## La2PdCu (Immm, #71)
ML-r2SCAN results
ρλ product along the least favorable axis: 18 ×10⁻¹⁶ Ω m²

## Sc2Pt5Al4 (Fmmm, #69)
ML-r2SCAN results
ρλ product along the least favorable axis: 33 ×10⁻¹⁶ Ω m²

## PdMn8Ge2 (C2/m, #12)
ML-r2SCAN results
ρλ product along the least favorable axis: 33 ×10⁻¹⁶ Ω m²

## In2GaSi (Pmmn)
ML-r2SCAN results
ρλ product along the least favorable axis: 15 ×10⁻¹⁶ Ω m²

## CoNi12Rh3 (P4/mmm, #123)
ML-r2SCAN results
ρλ product along the least favorable axis: 9 ×10⁻¹⁶ Ω m²

## Sr2Cu4AlGe3 (P-4m2)
ML-r2SCAN results
ρλ product along the least favorable axis: 17 ×10⁻¹⁶ Ω m²

## ZrRu5Ge (Immm, #71)
ML-r2SCAN results
ρλ product along the least favorable axis: 17 ×10⁻¹⁶ Ω m²

## Ti4Al12GaGe3 (P-6m2, #187)
ML-r2SCAN results
ρλ product along the least favorable axis: 31 ×10⁻¹⁶ Ω m²

## MgSn3Sb4 (R3m)
ML-r2SCAN+rVV10 results
ρλ product along the least favorable axis: 294 ×10⁻¹⁶ Ω m²

## Ca24Cu3AgSb8 (Ibam, #72)
ML-r2SCAN results
ρλ product along the least favorable axis: 134 ×10⁻¹⁶ Ω m²

## Zr3Mn3Ge2Cu (P-62m, #189)
ML-r2SCAN results
ρλ product along the least favorable axis: 41 ×10⁻¹⁶ Ω m²

## HfSe (P21/m)
ML-r2SCAN+rVV10 results
ρλ product along the least favorable axis: 67 ×10⁻¹⁶ Ω m²

## Ta2Ti2Fe2Co3Cu3 (Cm, #8)
ML-r2SCAN results
ρλ product along the least favorable axis: 29 ×10⁻¹⁶ Ω m²

## NbMn3Ga2C2 (P3m1, #156)
ML-r2SCAN results
ρλ product along the least favorable axis: 72 ×10⁻¹⁶ Ω m²

## Nb2Al2VMoC2 (P4/mmm, #123)
ML-r2SCAN results
ρλ product along the least favorable axis: 40 ×10⁻¹⁶ Ω m²

## SrScTe4 (Cmcm, #63)
ML-r2SCAN+rVV10 results
ρλ product along the least favorable axis: 382 ×10⁻¹⁶ Ω m²